Approximate values from a learned model for known or invented materials (not calculations).

Task: estimate the ML-DFT-r2SCAN result for hafnium germanate (HfGeO4) (I41/amd, tetragonal).
Answer: ωLO,max at Γ 927 1/cm

Q: What does ML-DFT-r2SCAN give for cerium(IV) germanate (CeGeO4) (I41/amd, tetragonal) (temp. 300 K)?
A: The τ_median of heat-conducting phonons is 10 ps.

Q: What does ML-DFT-r2SCAN give for Sr4Ca12Mg3Pd9Rh4 (P4/mmm, tetragonal)?
A: The ε″ (interband, 1.25 eV) is 26.

Q: What does ML-r2SCAN+rVV10 and r2SCAN give for BaSbGaS4 (P21/m, monoclinic)?
A: The average ħω_LO is 24 meV.

Task: estimate the ML-DFT-r2SCAN result for Sc4Sb2AsTe (P2/m).
Answer: ρλ along the worst axis 28 ×10⁻¹⁶ Ω m²

Task: estimate the ML-DFT-r2SCAN result for the Fe-Os compound FeOs3 (P63/mmc, hexagonal).
Answer: unscreened Drude ħω_p 4.4 eV

Task: estimate the ML-DFT-r2SCAN result for Nb15Ge4 (I-43d).
Answer: ε″ (interband, 0.5 eV) 111

Q: What does ML-DFT-r2SCAN give for Cr3In14Fe28Co8P11 (C2, monoclinic)?
A: The charge-current spin polarization Pj is 56 %.

Task: estimate the ML-DFT-r2SCAN result for the Sc-Pt-Cu-In compound Sc3Pt2CuIn3 (P-62m, hexagonal).
Answer: C13 90 GPa

Q: What does ML-DFT-r2SCAN give for the Y-Rh-Ag compound YRhAg2 (I4/mmm, tetragonal) (remark: probably metallic, and in good metals electrons carry most of the heat)?
A: The amorphous limit of the lattice thermal conductivity is 0.68 W m-1 K-1.

Q: What does ML-DFT-r2SCAN give for the Mg-Ni-Ga compound Mg8Ni2Ga3 (Cmmm, orthorhombic)?
A: The root-mean-square Fermi velocity is 6.7 ×10⁵ m/s.

Task: estimate the ML-DFT-r2SCAN result for Pd3RuBe2 (P4/mmm).
Answer: Young's modulus (Y) 247 GPa

Task: estimate the ML-r2SCAN+U result for the strontium manganese oxide Sr3Mn4O12 (P-3m1, trigonal).
Answer: density of states at the Fermi level 0.33 per eV per atom

Task: estimate the ML-DFT-r2SCAN result for In2Ag2Ge6SeS10 (Cm, monoclinic).
Answer: largest longitudinal piezoelectric modulus d 16 pC/N

Q: What does ML-r2SCAN+rVV10 give for Ag2AlTe3 (Cc)?
A: The B is 48 GPa.

Q: What does ML-DFT-r2SCAN give for Ba4Y2InGa6Pd2 (Cc, monoclinic)?
A: The ε″ (interband, 5 eV) is 5.5.

Task: estimate the ML-DFT-r2SCAN result for the Pt-Cu compound PtCu (P4/nmm, tetragonal).
Answer: lowest unscreened intraband plasma energy over electric-field directions 5.9 eV

Q: What does ML-DFT-r2SCAN give for the rubidium indium rhodium oxide Rb2InRhO4 (R-3m, rhombohedral)?
A: The vibrational contribution to the free energy at 298 K is 17 meV/atom.

Task: estimate the ML-r2SCAN+rVV10 result for the (102) facet of cadmium titanium telluride Cd2TiTe4 (I-4, tetragonal).
Answer: estimated surface bandgap Eg 0.9 eV

Q: What does ML-DFT-r2SCAN give for the beryllium zirconium nitride BeZrN2 (P1, triclinic) (temp. 300 K)?
A: The phononic part of the thermal conductivity is 10 W m-1 K-1.

Q: What does ML-DFT-r2SCAN give for La2Zn3Fe6Si2Sn4 (Pmmn)?
A: The DOS at EF is 0.43 per eV per atom.

Task: estimate the ML-DFT-r2SCAN result for Hf3Co21H22 (Fddd).
Answer: ferromagnetic stabilization energy relative to the lowest competing magnetic order 8 meV per magnetic atom

Q: What does ML-DFT-r2SCAN give for Sr2V6Ag3 (P-62m)?
A: The ρλ product along the best axis is 20 ×10⁻¹⁶ Ω m².

Task: estimate the ML-DFT-r2SCAN result for a neutral Th vacancy in ThB2O2 (P4/mbm) (Th-rich).
Answer: ΔEf without atomic relaxation 5.0 eV